ML estimates for real and hypothetical materials (not simulated directly).

[ML-r²SCAN+rVV10] bismuth (#166), dilute Mn impurity: dissolution energy from the elemental solute = 1.0 eV
[ML-r²SCAN+rVV10] carbon (#194), dilute Co impurity: dissolution energy from the elemental solute = 5.3 eV